Approximate values from a learned model (not calculations)

formula; space group; theory; predicted min. direct gap [eV]
CaTi(SO4)3; R3c; ML-DFT (r2SCAN); 2.82